Surrogate-model predictions

## o-hafnium dioxide (space group Pca21), La_Hf-Lu_Hf complex
ML-HSE06 results
remark: shallow levels aren't counted
(+2/+1) double donor level above the valence band: 0.42 eV

## α-tin(II) oxide (space group P4/nmm), Al_Sn-F_O complex
surrogate HSE06 results
remark: shallow levels aren't counted
(+1/0) donor level above the valence band: 0.03 eV

## alpha-aluminium oxide, Na_i-O_i complex
estimated HSE06 results
remark: shallow levels aren't counted
(+2/+1) double donor level above the valence band: 0.75 eV

## zinc blende gallium monoarsenide, Ba_Ga-N_As complex
ML-HSE06 results
remark: shallow levels aren't counted
(+1/0) donor level above the valence band: 0.16 eV

## indium gallium zinc oxide (InGaZnO4) (space group P2/m), V_In-V_Zn complex, ordered arrangement of the alloy atoms
estimated HSE06 results
remark: shallow levels aren't counted
(-4/-5) transition level above the valence band: 2.47 eV

## B1 magnesium monoxide, Fe_Mg-Fe_Mg complex
surrogate HSE06 results
remark: shallow levels aren't counted
(+2/+1) double donor level above the valence band: 2.88 eV

## zinc blende Si0.5Ge0.5, vanadium-on-Ge substitution neighboring the vanadium interstitial, ordered arrangement of the alloy atoms
ML-HSE06 results
remark: shallow levels aren't counted
(+2/+1) double donor level above the valence band: 0.05 eV

## m-zirconium oxide, Cu_Zr-V_O complex
ML-HSE06 results
remark: shallow levels aren't counted
(0/-1) acceptor level above the valence band: 2.52 eV

## α-quartz silicon(IV) oxide (space group P3221), F_O-Sr_Si complex
surrogate HSE06 results
remark: shallow levels aren't counted
(0/-1) acceptor level above the valence band: 2.23 eV

## diamond cubic elemental silicon (space group Fd-3m), Se_Si-Na_i complex
ML-estimated HSE06 results
remark: shallow levels aren't counted
(+1/0) donor level above the valence band: 1.06 eV

## wurtzite gallium mononitride (space group P63mc), Y_Ga-V_Ga complex
ML-predicted HSE06 results
remark: shallow levels aren't counted
(-2/-3) triple acceptor level above the valence band: 2.21 eV

## ordered Hf0.5Zr0.5O2 (space group Pc), Cd_Hf-V_Hf complex, ordered arrangement of the alloy atoms
estimated HSE06 results
remark: shallow levels aren't counted
(-4/-6) transition level above the valence band: 2.31 eV